Properties predicted by machine learning.

FeRu2TaC in Cmcm was studied in ML-r2SCAN meta-GGA, where its bulk modulus K equals 263 GPa.